Estimates, from a fitted model

ML-estimated band gap [eV]:
O15 Pr2 Sc3 Ta3: 4.4
SrCuZnF6: 4.4
Zn₀.₃₇Hg₀.₆₃Se: 0.61
KSmTaHS5: 2.1
Cs1 Er1 O8 S2: 7.5
K2Gd2Bi0.1Sb1.9Se9 (space group C2/m): 1.3
Cu3 O4 P1: 2.4
triclinic Ba₀.₂₅Sr₀.₇₅W₂O₇ (space group P1̄): 3.6
Ba₃Zn₅Sc₁.₉₅In₀.₀₅O₁₁: 3.7
Na1 Pr1 Se2: 2.8
ZnTe0.92O0.08: 1.8
Ti₀.₈₁V₀.₁₉O₂: 1.7
Al₂Ag₂Bi₁.₉In₀.₁S₃Cl₈: 2.2
NaGeAuSeS2: 2.2
K1 La2 O6 Sb1: 4.3
Na₁.₄Cu₀.₆P: 1.3
Ba₂MnAg₁.₈₆Se₂O₁.₉Br₀.₁: 1.3
Ba3 Br1 In1 S4: 3.4
monoclinic O9 P2 Zn4 (space group P2₁): 5.4
Sr₂Ru₀.₅Ir₀.₅O₄: 0.41
K₁.₂₅Ag₀.₇₅TeO₃: 3.3
tetragonal EuVO₂.₄S₁.₆ (space group I4₁/amd): 1.6
Br3 Cl6 Co3 P1: 3.2
Ga0.07Si0.93O: 3.2
NaCs3Pb3S8: 1.8
orthorhombic Dy2 Se3 (space group Pnma): 1.9
Tm(AgS)3: 1.7
PrAgIBr3: 3.3
RbScSe₁.₈₄Te₀.₁₆O₆: 4.7
Cu₀.₆₁Ga₀.₆₇₈Al₁.₅₈₂O₄: 3.2
Cs3 La6 Mn2 O16 Tl3: 1.9
CsAl1.11W0.89O6 (space group Fd-3m): 3.4